Estimates for ideal, clean interfaces

We ran ML-predicted r²SCAN+rVV10 on a P4/mmm FeNi(101)/P6$_{3}$/mmc Ti$_{3}$Al(0001) junction and found that its W$_{sep}$ is 4.36 J m⁻².
When a Fm-3m NdSe(100)/Fd-3m C(110) junction is calculated with ML-predicted r²SCAN+rVV10 (remark: this method failed a lab check: work of separation), the W$_{sep}$ is 2.37 J m⁻².
When a Pm-3m FeRh(111)/P6$_{3}$/mcm Y$_{5}$Si$_{3}$(0001) junction is calculated with ML-predicted r²SCAN+rVV10, the W$_{sep}$ is 3.08 J m⁻².
We ran ML-predicted r²SCAN+rVV10 on Fm-3m Cu(100) on Pnma LaYO3(100) (remark: this method failed a lab check: work of separation) and found that its W$_{sep}$ is 1.31 J m⁻².